Estimates, from a fitted model

Columns: ML-estimated direct gap [eV]; ML-estimated total thermal conductivity [W/(m K)]; ML-estimated shear modulus [GPa]; ML-estimated volume per atom [Å³/atom]
MgAg2Bi2Se5: 0.97, 0.445, 19.3, 25
GaSb0.16As0.84: 1.16, 11.5, 43.5, 24
Si0.91Sn0.09: 1.48, 22.8, 55, 21
Mg2Sb: 1.64, 5.2, 19.4, 25
BiS0.92Se0.08I: 1.60, 0.66, 12.3, 30
SnO0.997Br0.003: 2.68, 5.8, 29.3, 17.9
Cs2NaNdF6: 9.96, 0.94, 18.7, 19.2
La1.3Bi0.7S3 (C2/m): 1.81, 0.87, 30.9, 24
GeS0.34Se0.66: 1.31, 1.41, 21.0, 22
Li2PdC2 (P-3m1): 1.94, 7.9, 28.0, 13.5
orthorhombic SrErCrSe3 (Cmcm, No. 63): 1.53, 1.34, 29.6, 24
CoAl3As3: 0.86, 3.43, 46.9, 18.4
GdAuO3: 2.99, 4.01, 55, 13.9
Hg3PCl3: 2.89, 0.405, 6.6, 26
Ge0.66Sn0.34O: 2.70, 3.12, 31.7, 16.0
LiScSe2: 2.85, 2.61, 30.9, 21
(SbH3NH3)3Bi2Cl9: 3.44, 0.76, 7.6, 16.0
Rb3InBr6: 4.20, 0.52, 5.9, 37
Ti2Cu2As2S11: 1.54, 1.86, 18.5, 20
Rb3Bi2Cl9: 3.76, 0.375, 7.8, 32
Ba0.63Ca0.37TiO3: 3.75, 2.95, 82, 12.3
Ga1.01Fe0.99O3: 2.79, 9.7, 84, 10.3
DyCr0.85Y0.15O4: 1.71, 3.62, 51, 13.4
ZnPr2Se4: 1.84, 1.15, 27.8, 26